Estimates, from a fitted model

For each compound: ML-estimated band gap [eV]; ML-estimated bulk modulus [GPa]; ML-estimated enthalpy of formation [eV/atom]; ML-estimated room-temperature thermal conductivity [W/(m K)]; ML-estimated volume per atom [Å³]
ClMgO₂Sr₂ 3.85 73 -2.8 8 17.47
CdCs₂Fe₃K₃Se₈ 1.21 20.2 -1.0 1.0 31.0
potassium niobium oxide (K₃NbO₄) 4.84 36.5 -2.4 1.7 19.03
cesium lithium bismuth iodide (Cs₂LiBiI₆) 1.93 12.6 -1.1 0.24 43.5
KAl₀.₂₆Te₁.₇₄O₆ 2.04 97 -1.5 3.0 14.18
cubic calcium lead sulfide (Ca₀.₁₈Pb₀.₈₂S) (Fm-3m, #225) 1.11 52 -0.8 1.0 25.8
K₂₁Tl₃Te₁₂O₁₅.₂Mn₀.₈ 1.58 21.6 -1.4 0.8 29.1
monoclinic sodium lithium titanium selenide (Na₃.₈₅Li₀.₁₅TiSe₄) (C2/c, #15) 2.07 22.1 -1.3 1.0 26.3
Tb4P3Cl9O33 7.07 38.1 -1.1 1.7 14.50
CuGaS₀.₂₄Se₁.₇₆ 1.72 72 -0.59 2.8 21.3
Bi₂K₃O₁₂Ta₃ 3.30 97 -2.5 1.6 14.53
Tb2Ga8CuS16 2.45 57 -1.2 1.3 21.4
K9Ga13S24 3.39 27.1 -1.2 2.1 24.8
K₂P₂PdS₆ 2.14 16.4 -0.79 1.2 25.3
Cs₂K₂Te₀.₈₅Mo₀.₁₅O₅ 3.16 35.2 -1.8 0.76 20.6
gallium vanadium lead oxide (Ga₃VPbO₈) 3.16 86 -2.1 1.7 13.22
In8Te9.5S5.5 (C2/c) 1.21 28.8 -0.42 0.9 29.5
Cd1.24V0.0009Se0.7591 0.84 43.9 -0.41 0.77 25.9
Ba₂ZnS₂.₆Se₀.₄ 3.02 48.0 -2.0 1.0 27.0
strontium yttrium nickel oxide (SrY₂NiO₅) 2.47 138 -3.1 2.8 13.00
barium yttrium sulfide (BaY₂S₄) 2.95 65 -2.5 1.9 25.4
Zn₀.₂₅₇₅Cu₁.₉₉Sn₀.₉₉Hg₀.₇₇₂₅S₄ 0.99 68 -0.43 1.7 20.9
Cu2.07Zn1.06Sn0.129Ge0.731Si0.1Se4 1.38 66 -0.46 2.3 21.8
barium indium rhodium oxide (Ba₃InRhO₆) 2.10 114 -2.4 1.5 15.73